Surrogate-model predictions

Pt$_{2}$Si$_{3}$(10$\bar{1}$0) with a Fe$_{3}$Al(100) overlayer was studied in ML-r2SCAN+rVV10, where its interfacial work of separation equals 3.59 J m⁻².
Within ML-r2SCAN+rVV10, Ta(110) with an YH$_{2}$(110) overlayer is found to have an interfacial work of separation of 2.15 J m⁻².
I41md NbAs(001) on I4/mmm Sr3Ti2O7(001) was studied in ML-r2SCAN+rVV10 (remark: this method failed a lab check: work of separation), where its interfacial work of separation equals 1.62 J m⁻².
Within ML-r2SCAN+rVV10, Ni(111) in contact with MoB$_{2}$(01$\bar{1}$2) (rhombohedral MoB$_{2}$ type) (remark: this method has passed no lab check, and failed one on pairs that react) is found to have an interfacial work of separation of 3.88 J m⁻².
Within ML-r2SCAN+rVV10, Rh(100) with a Nb$_{4}$N$_{5}$(001) overlayer is found to have an interfacial work of separation of 3.44 J m⁻².
Within ML-r2SCAN+rVV10, P-4m2 InGaSb2(100) [zincblende (110)] on Cc Cu2GeSe3(010) is found to have an interfacial work of separation of 0.66 J m⁻².
BaMgF$_{4}$(010) with an ErAuSn(110) overlayer was studied in ML-r2SCAN+rVV10, where its interfacial work of separation equals 0.81 J m⁻².
Within ML-r2SCAN+rVV10, TaB(010) with a TiGa$_{3}$(112) overlayer is found to have an interfacial work of separation of 4.19 J m⁻².
Within ML-r2SCAN+rVV10, Pd$_{3}$Sn(111) with a TaGe$_{2}$(0001) overlayer is found to have an interfacial work of separation of 3.01 J m⁻².
Within ML-r2SCAN+rVV10, Pm-3m ZrIr3(110) on P42/mnm ZnF2(110) (remark: this method failed a lab check: work of separation) is found to have an interfacial work of separation of 1.69 J m⁻².
AgAlO$_{2}$(10$\bar{1}$0) with a CuGaO$_{2}$(01$\bar{1}$2) overlayer was studied in ML-r2SCAN+rVV10, where its interfacial work of separation equals 1.21 J m⁻².
Within ML-r2SCAN+rVV10, Os(0001) in contact with BaO(110) (rock salt type) (remark: this method failed a lab check: a work of adhesion's change between two substrates) is found to have an interfacial work of separation of 1.22 J m⁻².
LaOF(100) with a MgRh$_{2}$O$_{4}$(110) overlayer was studied in ML-r2SCAN+rVV10, where its interfacial work of separation equals 2.36 J m⁻².
Within ML-r2SCAN+rVV10, cubic GeTe(111) with a Sb$_{2}$Te$_{2}$Se(0001) overlayer is found to have an interfacial work of separation of 0.45 J m⁻².
InVO$_{4}$(010) with a hexagonal Co(10$\bar{1}$1) overlayer was studied in ML-r2SCAN+rVV10 (remark: this method failed a lab check: work of separation), where its interfacial work of separation equals 1.74 J m⁻².
Within ML-r2SCAN+rVV10, Nb$_{5}$Te$_{4}$(110) with a Sn(110) overlayer is found to have an interfacial work of separation of 0.82 J m⁻².
Within ML-r2SCAN+rVV10, TiS$_{2}$(0001) with a Pt$_{2}$B(10$\bar{1}$0) overlayer (remark: this method failed a lab check: work of separation) is found to have an interfacial work of separation of 1.22 J m⁻².
LaInO$_{3}$(100) with a Pd(110) overlayer was studied in ML-r2SCAN+rVV10 (remark: this method failed a lab check: work of separation), where its interfacial work of separation equals 1.62 J m⁻².
Within ML-r2SCAN+rVV10, P42/mnm MoO2(100) on Cmcm Ta3N5(001) (remark: this method failed a lab check: work of separation) is found to have an interfacial work of separation of 1.26 J m⁻².
Within ML-r2SCAN+rVV10, P63/mmc Ti(10-11) on C2/m TaAs2(20-1) is found to have an interfacial work of separation of 4.56 J m⁻².
HfB$_{2}$(11$\bar{2}$0) with an Al(111) overlayer was studied in ML-r2SCAN+rVV10, where its interfacial work of separation equals 3.37 J m⁻².
Pa(101) with a TiSi$_{2}$(111) [Fddd] overlayer was studied in ML-r2SCAN+rVV10, where its interfacial work of separation equals 3.5 J m⁻².
Within ML-r2SCAN+rVV10, I-42m Cu2CdSnTe4(103) on R-3m RbSmO2(0001) is found to have an interfacial work of separation of 0.54 J m⁻².
Within ML-r2SCAN+rVV10, Fm-3m Pt(111) on Fm-3m Ca(110) is found to have an interfacial work of separation of 3.88 J m⁻².
Within ML-r2SCAN+rVV10, Cu$_{2}$MgSiS$_{4}$(010) with a Hf(10$\bar{1}$0) overlayer (remark: this method failed a lab check: work of separation) is found to have an interfacial work of separation of 2.03 J m⁻².
Fm-3m Ag(110) on Cmcm ScGe2(021) was studied in ML-r2SCAN+rVV10, where its interfacial work of separation equals 1.95 J m⁻².
Sn(100) in contact with Sc$_{2}$Si$_{2}$O$_{7}$(110) (thortveitite type) was studied in ML-r2SCAN+rVV10 (remark: this method failed a lab check: a work of adhesion's change between two substrates), where its interfacial work of separation equals 0.36 J m⁻².
Within ML-r2SCAN+rVV10, As$_{2}$Se$_{3}$(010) with a CoCr$_{2}$O$_{4}$(110) overlayer is found to have an interfacial work of separation of 0.79 J m⁻².
Within ML-r2SCAN+rVV10, YOF(0001) with an Y$_{3}$TaO$_{7}$(110) overlayer is found to have an interfacial work of separation of 1.75 J m⁻².
Pm-3n V3Ge(111) on Pm-3m SrTl(111) was studied in ML-r2SCAN+rVV10, where its interfacial work of separation equals 2.1 J m⁻².
ZnWO$_{4}$(111) with a BAs(110) overlayer was studied in ML-r2SCAN+rVV10, where its interfacial work of separation equals 0.58 J m⁻².
MgAl$_{2}$O$_{4}$(111) with a RbTmO$_{2}$(0001) overlayer was studied in ML-r2SCAN+rVV10, where its interfacial work of separation equals 1.16 J m⁻².